At the ML-HSE level, FePtP₂O₇ (No. 1) shows an electronic permittivity of 3.26.
According to ML-r²SCAN+rVV10, NaLiMgSiSe₄ (001) (No. 82) has a surface energy of 0.58 J/m2.
According to ML-HSE, Tb₂SiTe (No. 63) (remark: 4f levels left out) has a predicted band gap of 0.00 eV.
According to ML-HSE, a (101)-oriented surface of wakefieldite (YVO₄) (from the bulk band edges) has an ionization energy of 6.75 eV.
According to ML-r²SCAN+U, Ca₄CoTaO₈ (No. 65) (remark: without LO-TO splitting) has a highest zone-center phonon frequency of 872 cm-1.
According to ML-r²SCAN+rVV10, amorphous Ba63K37 oxynitride with 60% N (remark: a learned potential made the glass) has a Young's modulus of 23.1 GPa.
At the ML-r²SCAN level, La₃BiO₃ (No. 58) shows a bulk modulus of 75 GPa.
At the ML-r²SCAN+rVV10 level, Sn₃O₅Te (No. 11) shows a predicted band gap of 0.00 eV.
According to ML-r²SCAN, a neutral vacancy on the O sublattice in Na₂SiGe₂O₇ (No. 2) (O-rich) has a formation energy of 3.42 eV.
At the ML-r²SCAN level, Ba3Si6O9N4 (P3) shows a static dielectric constant of 9.1.
At the ML-r²SCAN level, copper dissolved at low concentration in Pt shows a heat of solution from its element of -0.45 eV.
According to ML-r²SCAN, the Mg impurity in Cu at T = 600 K has a free energy of segregation to grain boundaries of -0.46 eV.
According to ML-DD-RSH-CAM, Ni on Ta's site in ScTaO4 (I41/a) (remark: further charges may be stable) has a transition level above valence band (+1/0) of 1.46 eV.
According to ML-r²SCAN, Ni₃IrSb₄ (No. 11) has a shear modulus of 58 GPa.
At the ML-r²SCAN level, YAcCr2N6 (Cm) shows a predicted band gap of 1.15 eV.
According to ML-r²SCAN with HSE06's shift, a-Si₂₇.₇Al₅.₅B₃.₇O₅₀.₄N₁₂.₆ (remark: a learned potential made the glass; this method failed a lab check) has a predicted Tauc gap of 5.90 eV.
At the ML-r²SCAN level, NiHf₃S₆ (No. 62) shows a shear modulus of 43.0 GPa.
According to ML-r²SCAN+rVV10, K₁₅Ba₃Na₂Ta₃P₄₂ (No. 9) has a formation energy of -0.60 eV/atom.
According to ML-r²SCAN with hybrid band edges, amorphous La0.8B0.2O1.09N0.27 on monolayer MoS2 (remark: a learned potential made the glass; this method failed a lab check) has an electron barrier of 3.01 eV.
At the ML-r²SCAN level, Ti₆TaZn₃Ga₁₈ (No. 148) shows a formation energy of -0.30 eV/atom.
At the ML-r²SCAN+rVV10 level, a neutral vacancy on the In sublattice in CsInIr (No. 63) (In-rich) shows a formation energy of 1.96 eV.
According to ML-r²SCAN+rVV10, a-InGeSe (atomic ratio In:Ge:Se = 6:27:67) (remark: a learned potential made the glass) has a density of 4.33 g/cm³.
According to ML-r²SCAN+rVV10, ML PbI₂ contacted by Au(100) has a unrelaxed work of separation of 0.44 J/m².
According to ML-r²SCAN, Ca₆Ni₂Ag (015) (No. 71) has a surface energy of 0.62 J/m2.
At the ML-r²SCAN+rVV10 with HSE06 band edges level, TiSi₂(111) (Fddd)/tetragonal CaO₂(001) (remark: this method failed a lab check) shows an electron barrier of 3.32 eV.
At the ML-HSE level, HfZrTi₆O₁₆ (No. 17) shows a mean electron effective mass of 3.4 m_e.
At the ML-DD-RSH-CAM level, Li on the Sr site in Sr₇Hf(BO₃)₆ (No. 148) (remark: further charges may be stable) shows a transition level above valence band (0/-1) of 2.57 eV.
According to ML-r²SCAN+rVV10, tetragonal ZrH₂(112)/hexagonal HfB₂(11-20) (remark: this method failed a lab check) has a work of separation of 3.60 J/m².
At the ML-RPBE level, the (103) surface of ZrIr2Sn2 (I4/mmm) shows an adsorption energy of N by RPBE of -0.27 eV.
According to ML-HSE, Y₆Sb₃AsP₂ (No. 12) has a predicted band gap of 0.00 eV.
At the ML-r²SCAN level, the (2-1-13) surface of CoPtBi3 (R-3) shows a work function of 4.17 eV.
According to ML-DD-RSH-CAM, a vacancy on the As sublattice in IrSbAs (No. 14) (remark: further charges may be stable) has a transition level above valence band (0/-1) of 0.48 eV.